Estimated by a model fitted to DFT

Compound, Functional, Remark, Work of interfacial separation [J/m²]
orthorhombic ZrO2(210) on top of orthorhombic FeP2(001), ML-r2SCAN+rVV10, -, 1.61
hexagonal Ti2GaN(0001) on top of cubic Yb(100), ML-r2SCAN+rVV10, -, 2.38
hexagonal LaCu2(0001) on top of hexagonal Li3As(0001), ML-r2SCAN+rVV10, this method failed a lab check: work of separation, 1.46
orthorhombic NbB(010) on top of tetragonal Ba2ZrO4(001), ML-r2SCAN+rVV10, this method failed a lab check: work of separation, 1.06
P42/mnm TiO2(100) on Fm-3m LaP(100), ML-r2SCAN+rVV10, -, 0.61
P63/mmc Lu(10-10) on I4/mmm Gd2BiO2(101), ML-r2SCAN+rVV10, -, 2.5
orthorhombic W2C(111) on top of trigonal Sm2O2S(01-11), ML-r2SCAN+rVV10, this method failed a lab check: work of separation, 1.96
cubic Fe(100) on top of cubic Ba2MgWO6(100), ML-r2SCAN+rVV10, this method failed a lab check: work of separation, 3.14